crystal, space group, system, method, remark, result
BaMnTeO6, P312, -, ML-HSE06, -, electronic permittivity 3.76
melt-quenched amorphous Si0.7Zr0.18B0.12O1.509N0.287, -, -, ML-r²SCAN+rVV10, a learned potential made the glass, Young's modulus 82 GPa
amorphous Si58Zn30B12 oxide, -, -, ML-r²SCAN+rVV10, a learned potential made the glass, density 2.89 g/cm³
"AlAs1−xPx (x = 0.5)/InxGa1−xP (x = 0.9375) heterojunction, strained to Zn0.25Cd0.75Se (001)", -, -, ML-HSE06 + spin-orbit coupling, this method failed a lab check, hole barrier from the first layer into the second -0.05 eV
TlSO2F, Pnma, -, ML-r²SCAN+rVV10, -, bulk modulus 27.2 GPa
1L-MoSSe (Se side down) supported on TaN(100), -, -, ML-r²SCAN+rVV10 with HSE06 band edges, this method failed a lab check, electron barrier 0.45 eV
AgMg2InSe4, I-42m, "N on Se's site, in the growth that favours it most", ML-r²SCAN+rVV10 with HSE06 band edges, further charges may be stable, formation energy with Fermi level in mid gap 3.18 eV
Rb3CoPb2F9, I222, (010) surface, ML-r²SCAN+rVV10, -, surface energy 0.35 J/m2